Estimates, from a fitted model

Columns: ML-estimated mean atomic volume [Å³]; ML-estimated thermal conductivity [W/mK]; ML-estimated linear thermal expansion coefficient [ppm/K]; ML-estimated enthalpy of formation [eV/atom]
K4Cu4Br10O: 27.8 0.64 29.9 -1.11
K₂Cu₂SnTe₄: 30.1 0.75 26.4 -0.56
K₇Ag₅O₂: 30.7 1.37 34.4 -0.46
Tb₅Nd₃Cl₁₂: 27.2 1.15 19.9 -2.19
Sr₂Ti₂MnHO₉: 11.69 1.66 10.9 -2.85
La11Mn3N18 [R-3]: 15.03 3.37 10.9 -1.32
SmBiO₃: 15.67 1.33 11.2 -2.49
La₃DyBr₃: 31.9 4.56 16.0 -1.48
Sr₄SbAsO: 28.8 1.11 15.7 -1.75
As₂BBiCu₂O₁₀: 12.07 2.41 8.3 -1.50
MnCd(SeCN)4: 21.9 1.79 15.5 0.13
K2Ca4Ge8O21: 13.69 2.49 9.7 -2.41
Cs4As21I: 31.6 0.68 25.6 -0.28
CeN₂: 12.97 10.9 11.0 -1.33
Zr(PtGe)6: 16.11 5.3 11.4 -0.55
YCu5Au: 14.66 31.5 14.9 -0.27
ScNi2P2 [I4/mmm]: 13.00 30.4 12.5 -0.99
HoV₁₂: 14.94 13.5 8.4 -0.02
Na₅Sm₃.₉₄Y₀.₀₆Si₄O₁₆F: 12.89 1.64 12.1 -3.25
Ce0.1La0.9AgSb2: 26.1 16.8 15.3 -0.80
In₂Ge₂S₇: 24.1 1.67 8.9 -0.58
Sr0.6Ba1.4TbNbCe0.018O6.04: 14.97 1.78 8.4 -3.39
EuSb2Cl8: 28.3 0.56 24.3 -1.47
Na6MnC2SeO6: 14.71 1.54 25.1 -1.73
Sr₂B₂HgO₆: 13.15 1.70 13.6 -2.60
CaTe₂O₂F₁₀: 15.31 1.28 22.5 -2.37
Pr8Ni4O7: 17.79 5.5 12.5 -2.33
ZrCSe: 17.18 15.2 11.6 -1.03
K₂Sr₂Cr₂PO₄F₉: 14.27 1.21 18.7 -3.19
orthorhombic Yb₂EuFeO₆ [Pnma, orthorhombic]: 12.45 3.74 8.7 -3.16
Li5CoSeO2: 12.35 2.90 18.8 -1.61
orthorhombic Cu₂K₁₄Tb₃O₁₄ [Immm, orthorhombic]: 18.77 1.65 20.9 -1.98